According to ML-DFT (r2SCAN), crystalline Mo3NbN4 on amorphous HfO2 (remark: a learned potential made the glass) has an ideal work of separation with unrelaxed surfaces of 2.17 J m⁻².
At the ML-DFT (r2SCAN) level, amorphous Al<sub>2</sub>O<sub>3</sub> with a crystalline Ni<sub>3</sub>Al metal gate, interfacial oxygen 7 nm⁻² (remark: a learned potential made the glass) shows an ideal work of separation with unrelaxed surfaces of 3.04 J m⁻².
According to ML-DFT (r2SCAN), amorphous ZrO<sub>2</sub> with a Sn<sub>3</sub>Ti metal gate, interfacial oxygen 2 nm⁻² (remark: a learned potential made the glass) has an ideal work of separation with unrelaxed surfaces of 2.19 J m⁻².
According to ML-DFT (r2SCAN), crystalline HfTiN2 on amorphous ZrO2 (remark: a learned potential made the glass) has an ideal work of separation with unrelaxed surfaces of 2.58 J m⁻².
According to ML-DFT (r2SCAN), amorphous ZrO<sub>2</sub> with a VY metal gate (remark: a learned potential made the glass) has an ideal work of separation with unrelaxed surfaces of 4.32 J m⁻².
At the ML-DFT (r2SCAN) level, amorphous SiO<sub>2</sub> with a Hf<sub>3</sub>Ti metal gate (remark: a learned potential made the glass) shows an ideal work of separation with unrelaxed surfaces of 3.44 J m⁻².
At the ML-DFT (r2SCAN) level, amorphous Al<sub>2</sub>O<sub>3</sub> with an AuCr metal gate (remark: a learned potential made the glass) shows an ideal work of separation with unrelaxed surfaces of 1.04 J m⁻².
At the ML-DFT (r2SCAN) level, amorphous HfO<sub>2</sub> with a MoZr metal gate, interfacial oxygen 2 nm⁻² (remark: a learned potential made the glass) shows an ideal work of separation with unrelaxed surfaces of 3.49 J m⁻².